Neural-network predictions:

LuTeO₄ in I4₁/a
functional: ML-r²SCAN+U
predicted band gap: 0.58 eV